Output of a DFT surrogate for materials that may not exist (not calculations):

At the ML-DFT (r2SCAN) level, Y₂Bi₃ [Immm] shows a lowest plasmon of 13.8 eV.